Learned estimates of DFT results for possibly hypothetical materials (not calculations).

At the ML-r²SCAN level, BeCuPdPt (P6/mmm) shows an estimated band gap of 0.0 eV.